formula  space group  case  functional  remark  VBM depth below vacuum [eV]
Ba$_4$GaTaO$_8$ (0 1 0)  #65  -  ML-r2SCAN  -  3.3
Li$_2$NiO$_3$ (1 1 -2)  #12  -  ML-r2SCAN+U  -  5.8
Na$_2$CaV$_2$O$_7$ (0 0 1)  #2  -  ML-r2SCAN  -  6.4
Nd8AgIn7O24  P-1  (01-1) surface  ML-r2SCAN  4f levels left out  6.1
BeAl$_2$SiN$_4$ (1 1 0)  #82  -  ML-r2SCAN  -  5.8
CsMgP (0001)  #194  -  ML-r2SCAN  -  1.3
Ca$_3$BeON$_2$ (1 0 6)  #123  -  ML-r2SCAN  -  2.8
CsGaO2  P63/mmc  (0001) surface  ML-r2SCAN  -  2.5
LaTaTlMoS$_3$O$_3$ (0 1 0)  #1  -  ML-r2SCAN+rVV10  -  4.7
KTaSe3  Pnma  (011) surface  ML-r2SCAN+rVV10  -  5.1
Lu2Ge3O3N4  P-421m  (101) surface  ML-r2SCAN  -  5.2
lutetium iodide (0 0 1)  #12  -  ML-r2SCAN  -  6.8